Approximate values from a learned model for known or invented materials (not first-principles results).

With ML-r²SCAN+rVV10, we obtain for the (211) surface of SrCa7Hf8O24 (P-42c) a γ_surf of 1.7 J m⁻².
With ML-r2SCAN meta-GGA, we obtain for the (011) surface of Rb12Zn17SnS24 (C2) a γ_surf of 0.3 J m⁻².
Calculations on the (110) surface of NiGa (Pm-3m) with ML-r2SCAN meta-GGA yield a γ_surf of 1.2 J m⁻².
Calculations on the (113) surface of Co3Ge2 (P-4m2) with ML-DFT (PBEsol) yield a γ_surf of 1.8 J m⁻².
Calculations on LaIn3(100) (#136) with ML-r2SCAN meta-GGA yield a γ_surf of 0.8 J m⁻².
Calculations on Sr8Zn4Ta3AsO20F4(001) (#1) with ML-r²SCAN+rVV10 yield a γ_surf of 1.1 J m⁻².
With ML-r²SCAN+rVV10, we obtain for KNbI3Br2Cl(201) (#9) a γ_surf of 0.2 J m⁻².
Calculations on Nb6Si(100) (#63) with ML-r2SCAN meta-GGA yield a γ_surf of 2.4 J m⁻².
With ML-r2SCAN meta-GGA, we obtain for BaCaZnN2(11-1) (#12) a γ_surf of 0.6 J m⁻².
Calculations on the (1-10) surface of Zn3Ga4CoCu4S12 (P-1) with ML-r2SCAN meta-GGA yield a γ_surf of 0.6 J m⁻².
With ML-r2SCAN meta-GGA, we obtain for Na3OsO4(OH)2(001) (#11) a γ_surf of 0.3 J m⁻².
Calculations on TaNi5Pb2(105) (#139) with ML-r2SCAN meta-GGA yield a γ_surf of 0.7 J m⁻².